Predictions of a model fitted to DFT for possibly hypothetical materials (not simulated directly).

Calculations on HfMoO5 [Pnma] with ML-r²SCAN yield a ΔE_f of -2.8 eV atom⁻¹. Calculations on Ca3Fe7B2 [R-3m] with ML-r²SCAN yield a ΔE_f of 0.0 eV atom⁻¹. Calculations on Ca8AsN3I4 [R-3m] with ML-r2SCAN+rVV10 yield a ΔE_f of -1.5 eV atom⁻¹. Calculations on LaPd3Ge2 [Pmma] with ML-r²SCAN yield a ΔE_f of -0.8 eV atom⁻¹.